Properties predicted by machine learning for materials that may not exist

crystal  method  remark  W_sep [J m-2]
TaRu (101) [P4/mmm] grown on Cu (100) [Fm-3m], coincidence cell 4  ML-r2SCAN+rVV10  this method failed a lab check  3.90